Estimates, from a fitted model

# ML-estimated volume per atom [Å³ per atom]; ML-estimated highest phonon frequency ω_max [meV]; ML-estimated Debye characteristic temperature [K]
Ho6I7 = 32.9 20 158
K2CoS2O6 = 15.02 130 346
VLiP2O6 = 11.32 140 495
Sc2OsO5 = 11.41 94 492
BaAl2Si2.88Ge0.12N4O4 = 13.19 140 560
Zn3WS5 = 20.5 53 264
ZnIn2Se2S2 = 25.1 40 221
Eu0.98Ba0.02O = 17.13 28 344